ML-HSE06 hybrid DFT gives Sc2VO5 [Cmcm] a predicted band gap of 2.72 eV.
ML-HSE06 hybrid DFT gives Be3TeI4 [Cc] a predicted band gap of 3.94 eV.
ML-HSE06 hybrid DFT predicts that In17RuMo2NbO36 [P1] has a predicted band gap of 2.02 eV.
ML-HSE06 hybrid DFT predicts that TiAs3O8 [Pc] has a predicted band gap of 3.78 eV.
ML-HSE06 hybrid DFT gives KRb2Cu4Ag4F15 [P-43m] a predicted band gap of 3.13 eV.
ML-HSE06 hybrid DFT gives the Zr-Fe-Cu-Ru compound Zr2FeCu4Ru [R3] a predicted band gap of 0.00 eV.
ML-G0W0 with spin-orbit coupling gives Sr4Zr3O10 (strontium zirconium oxide) [Fmm2] a predicted band gap of 5.70 eV.
ML-HSE06 hybrid DFT predicts that PrZnGa2BP4O [R3m] (remark: 4f levels left out) has a predicted band gap of 1.50 eV.